Surrogate-model predictions

When orthorhombic Mg2SiO4(010) with a rhombohedral MgPdF6(01-12) overlayer is calculated with ML-predicted r2SCAN+rVV10, the work of interfacial separation is 1.48 J/m^2.

When P63/mmc ZrNi3(10-10) on Im-3m Ta(110) is calculated with ML-predicted r2SCAN+rVV10, the work of interfacial separation is 4.86 J/m^2.

When ferroelectric orthorhombic HfO2(100) with a B2 ErMg(110) overlayer is calculated with ML-predicted r2SCAN+rVV10 (remark: this method failed a lab check: work of separation), the work of interfacial separation is 2.01 J/m^2.

When zinc-blende AlSb(100) with a tetragonal GeO2(100) overlayer is calculated with ML-predicted r2SCAN+rVV10, the work of interfacial separation is 1.19 J/m^2.